Properties predicted by machine learning for materials that may not exist:

CdMgO6Ti2 in R-3
functional: ML-r2SCAN
hole mass: 2.24 m_e

tungsten containing dissolved rhenium at 900 kelvin
functional: ML-r2SCAN
free energy of segregation to grain boundaries: -0.53 eV

PbZr0.5Hf0.5O3/Ba0.5Pb0.5Sn0.25Ti0.75O3 heterojunction, coherently strained to (001)-oriented YInO3
functional: an ML model of a dielectric-dependent hybrid + SOC
remark: this method failed a lab check
electron barrier from the first layer into the second: -0.69 eV

Pd(001) deposited on wurtzite-structured GaN(10−10)
functional: ML-r²SCAN+rVV10 with HSE06 band edges
electron barrier: 1.79 eV

Ca2Hf7O21Sc2Ti in P1
functional: ML-r2SCAN
hole mass: 5.3 m_e

BaY2Si4O12 in I-4m2
functional: ML-r2SCAN
shear modulus: 54 GPa

SrNiGa3 in Cmcm
functional: ML-r2SCAN
formation energy: -0.47 eV per atom

PdTe2–GaTe monolayer interface
functional: ML-r²SCAN+rVV10
unrelaxed work of separation: 0.26 J/m²